Neural-network predictions for possibly hypothetical materials.

AuAl2(111)/1L-ZrS2 contact / ML-r²SCAN+rVV10 / unrelaxed W_sep 1.03 J m⁻²
As2 Mn1 O8 Y1 (Pm, no. 6) / ML-r²SCAN+U / average electron effective mass 4.6 m₀
Pnna GeAsSe(001) on Cmcm Gd3NbO7(010) / ML-r²SCAN+rVV10 (remark: this method failed a lab check) / interfacial work of separation 0.45 J m⁻²
amorphous Ge17Sb3S15Se65 / ML-r²SCAN+D3 (remark: a learned potential made the glass) / formation energy -0.09 eV/atom
P-3m1 CaZn2P2(0001) on Immm Na2PtO2(011), fit 2 / ML-r²SCAN+rVV10 with HSE06 band edges / valence band offset of the film with respect to the substrate 0.93 eV
indium trifluoride (C2/m, no. 12) / ML-r²SCAN and r²SCAN+rVV10 / ion-clamped dielectric constant 2.12
Ti2SiO6 (I-4), O migration by the interstitial mechanism, path: the easiest / ML-HSE06 on a learned potential's paths / E_mig 0.99 eV
Hf8 In5 N9 Ru3 (Fmm2, no. 42) / ML-r2SCAN / compression modulus 164 GPa